Values estimated by a neural network for possibly hypothetical materials (not simulated directly):

| Compound | Method | Remark | Valence-band offset (film minus the substrate) [eV] |
|---|---|---|---|
| P-1 CaGe2O5(10-1) on Ia-3 Ho2O3(110) | ML-r2SCAN+rVV10 with HSE06 band edges | 4f levels left out | -0.25 |
| MgCl2 (0001) [P-3m1] on an Er (111) [Fd-3m] substrate | ML-r2SCAN+rVV10 with HSE06 band edges | 4f levels left out | -5.58 |
| NaCl (100) [Fm-3m] on a TeO2 (100) [P4_12_12] substrate, lattice match 2 | ML-r2SCAN+rVV10 with HSE06 band edges | - | -0.54 |
| GaO2H (100) [Pnma] on a Mg2SiO4 (100) [Pnma] substrate | ML-r2SCAN+rVV10 with HSE06 band edges | - | -0.99 |
| Cc Cu2GeSe3(010) on I-42d CuBSe2(110) | ML-r2SCAN+rVV10 with HSE06 band edges | - | 0.39 |
| ZnS (110) [F-43m] on a GeSb2Te4 (0001) [R-3m] substrate | ML-r2SCAN+rVV10 with HSE06 band edges | - | -1.84 |
| SnO2 (100) [P4_2/mnm] on a HfGeTe4 (010) [Cmc2_1] substrate | ML-r2SCAN+rVV10 with HSE06 band edges | - | -3.28 |
| R-3m Ba3Nb2O8(01-12) on Fm-3m Cs2SnCl6(111) | ML-r2SCAN+rVV10 with HSE06 band edges | - | 1.20 |
| Rb2O (111) [Fm-3m] on a Si (110) [Fd-3m] substrate | ML-r2SCAN+rVV10 with HSE06 band edges | - | -0.14 |
| AlInN2 (110) [Pmc2_1] [wurtzite (10-10)] on a Sr3GeO (100) [Pnma] substrate | ML-r2SCAN+rVV10 with HSE06 band edges | - | -2.26 |
| SrV2O6 (100) [Pnma] on a SiO2 (100) [I-42d] substrate | ML-r2SCAN+rVV10 with HSE06 band edges | - | 0.43 |
| CaSe (100) [Fm-3m] on a SnO2 (110) [P4_2/mnm] substrate, lattice match 2 | ML-r2SCAN+rVV10 with HSE06 band edges | - | 2.65 |
| SrZrN2 (10-14) [R-3m] on a Bi2Te2Se (0001) [R-3m] substrate | ML-r2SCAN+rVV10 with HSE06 band edges | - | 0.76 |
| ScAl3C3 (0001) [P6_3/mmc] on a HfS2 (0001) [P-3m1] substrate | ML-r2SCAN+rVV10 with HSE06 band edges | - | 1.60 |
| I-42m Ag2BaGeS4(110) on Fm-3m Na2S(111), fit 2 | ML-r2SCAN+rVV10 with HSE06 band edges | - | 1.17 |
| CaZrO3 (010) [Pnma] on a NaLuS2 (10-14) [R-3m] substrate | ML-r2SCAN+rVV10 with HSE06 band edges | - | -2.12 |
| ZrO2 (111) [Fm-3m] on a MgTe (10-10) [P6_3mc] substrate, lattice match 2 | ML-r2SCAN+rVV10 with HSE06 band edges | - | -2.77 |
| C2/m Ca3V2O8(100) on R-3m CuRhO2(10-14) | ML-r2SCAN+rVV10 with HSE06 band edges | - | -2.17 |
| Al2O3 (100) [C2/m] on a Rb2P3 (111) [Fmmm] substrate | ML-r2SCAN+rVV10 with HSE06 band edges | - | -4.43 |
| CdBr2 (0001) [P6_3mc] [4H polytype] on a LaAsTe (100) [Pnma] substrate | ML-r2SCAN+rVV10 with HSE06 band edges | - | -3.95 |
| SnSe (100) [Pnma] on a PbSe (111) [Fm-3m] substrate | ML-r2SCAN+rVV10 with HSE06 band edges | - | -0.55 |
| SrO2 (001) [I4/mmm] on a MoO2 (0001) [R3m] substrate | ML-r2SCAN+rVV10 with HSE06 band edges | - | -0.12 |
| Te (10-10) [P3_121] on an IrF3 (11-20) [R-3c] substrate | ML-r2SCAN+rVV10 with HSE06 band edges | - | 0.73 |
| CdF2 (111) [Fm-3m] on a CaSe (100) [Fm-3m] substrate | ML-r2SCAN+rVV10 with HSE06 band edges | - | -4.12 |
| SrSi6N8 (100) [Imm2] on a Nb2O5 (001) [C2/c] substrate, lattice match 2 | ML-r2SCAN+rVV10 with HSE06 band edges | - | 1.65 |
| BiAlO3 (11-20) [R3c] on a MgAl2O4 (110) [Fd-3m] substrate | ML-r2SCAN+rVV10 with HSE06 band edges | - | 0.70 |
| V2O5 (001) [P2_1/m] on an InP (110) [F-43m] substrate | ML-r2SCAN+rVV10 with HSE06 band edges | - | -2.14 |
| SrF2 (110) [Fm-3m] on a La4Ti3O12 (10-14) [R-3] substrate | ML-r2SCAN+rVV10 with HSE06 band edges | - | -3.20 |
| ThO2 (111) [Fm-3m] on a SrCl2 (110) [Fm-3m] substrate, lattice match 2 | ML-r2SCAN+rVV10 with HSE06 band edges | - | 0.54 |
| P21/m PbTi3O7(100) on Fm-3m LiBr(110) | ML-r2SCAN+rVV10 with HSE06 band edges | - | 0.10 |
| PtAs2 (100) [Pa-3] on a ZnSb (100) [Pbca] substrate | ML-r2SCAN+rVV10 with HSE06 band edges | - | -0.36 |
| ScF3 (110) [Pm-3m] on a CaZnF4 (001) [I4_1/a] substrate | ML-r2SCAN+rVV10 with HSE06 band edges | - | -0.57 |